Estimated by a model fitted to DFT

Task: estimate the ML-predicted r2SCAN+rVV10 result for Y(0001)/delafossite-type PtCoO₂(011̄2) (remark: this method has passed no lab check, and failed one on pairs that react).
Answer: separation work 4.1 J/m²

Q: What does ML-predicted r2SCAN+rVV10 give for a film of cubic TiN(100) on tetragonal Cu₂ZnGeTe₄(001) (remark: this method failed a lab check: work of separation)?
A: The ideal work of separation (W_sep) is 1.3 J/m².

Task: estimate the ML-predicted r2SCAN+rVV10 result for a film of cubic Au(111) on cubic VTc(100).
Answer: ideal work of separation (W_sep) 3.8 J/m²

Task: estimate the ML-predicted r2SCAN+rVV10 result for a film of tetragonal W₅Si₃(100) on orthorhombic Sr₃GeO(100) (remark: this method failed a lab check: work of separation).
Answer: ideal work of separation (W_sep) 1.5 J/m²

Q: What does ML-predicted r2SCAN+rVV10 give for a film of rhombohedral Mo₃Te₄(011̄2) on hexagonal WN(0001)?
A: The ideal work of separation (W_sep) is 1.7 J/m².

Task: estimate the ML-predicted r2SCAN+rVV10 result for a film of cubic NdZn(110) on monoclinic As₂Te₃(201) (remark: this method failed a lab check: work of separation).
Answer: ideal work of separation (W_sep) 1.8 J/m²

Q: What does ML-predicted r2SCAN+rVV10 give for a film of tetragonal MoB(001) on tetragonal BaTiO₃(100) (remark: this method failed a lab check: work of separation)?
A: The ideal work of separation (W_sep) is 1.6 J/m².

Task: estimate the ML-predicted r2SCAN+rVV10 result for Fd-3m LaRu2(110) on Cmc21 Cs2Se3(010) (remark: this method failed a lab check: work of separation).
Answer: ideal work of separation (W_sep) 1.6 J/m²

Q: What does ML-predicted r2SCAN+rVV10 give for Al(111) on Hf-ended SrHfO3(101) (orthorhombic perovskite structure) (remark: this method failed a lab check: a work of adhesion's change between two substrates)?
A: The separation work is 1.3 J/m².

Q: What does ML-predicted r2SCAN+rVV10 give for a film of cubic RbCl(100) on tetragonal ZnGeP₂(110)?
A: The ideal work of separation (W_sep) is 0.3 J/m².

Q: What does ML-predicted r2SCAN+rVV10 give for Fm-3m Pt(111) on Fm-3m Ir(100)?
A: The ideal work of separation (W_sep) is 4.7 J/m².

Q: What does ML-predicted r2SCAN+rVV10 give for a film of cubic ZrN(100) on hexagonal Zn(0001)?
A: The ideal work of separation (W_sep) is 1.7 J/m².